Rough figures, taken from calculations and perturbed at random.

Estimated binding energy (neutral defects, energy cost of separating the pair) for the Zr_Hf–W_Hf center in monoclinic HfO₂ (P2₁/c) (approximate hybrid DFT (HSE06)): -0.04 eV.
The approximate r2SCAN+rVV10 with HSE06 band edges conduction band step from Ga₂AsP to GaSb for GaSb (110) (F-43m)/Ga₂AsP (112) (P-4m2) [zincblende (110)] is about -0.8 eV.
Approximate DFT (r2SCAN) predicts the E_rel (Si site, Si₀.₇₅Ge₀.₂₅ interior, main interface site = 0) for Si₀.₇₅Ge₀.₂₅ on (110) Si with Zn substitution for either Ge or Si at the interface (impurity sheet density 1.19×10¹⁴ cm⁻²) (remark: the alloy is an ordered stand-in) to be -0.04 eV.
In the approximate DFT (r2SCAN) description of Ga in place of Ge or Si at the interface of Si0.75Ge0.25 on Si(110) (1.19×10¹⁴ per cm²) (remark: the alloy is an ordered stand-in), the ΔE vs. main interface site (Si site, atomic layer 5 of Si) is 0.11 eV.
Approximate hybrid DFT (HSE06) predicts the binding energy (Fermi energy at the conduction band edge, energy cost of separating the pair) for the Mo_In–Mg_In center in bixbyite In₂O₃ (Ia-3) to be about 0.37 eV.
The value we adopt for the approximate hybrid DFT (HSE06) migration energy (Em) parallel to [1 0 0] of Sr migration by the vacancy mechanism in TiO2 (I41/amd, anatase, on Ti's site, paired with a vacancy of Ti, charge -6) (remark: The guest and the vacancy have formal charges of one sign, so they may repel, and be kept together only by the definition) is 2.47 eV.
In the case of Si/Ge on Si(110), the conduction band step from Si to Ge from approximate HSE06 + SOC is -0.12 eV.
For the valence band step from InAs to In₀.₁₈₇₅Al₀.₈₁₂₅P₀.₁₂₅Sb₀.₈₇₅ for In0.1875Al0.8125P0.125Sb0.875/InAs on InAs(001), the approximate HSE06 + SOC value is 0.1 eV.
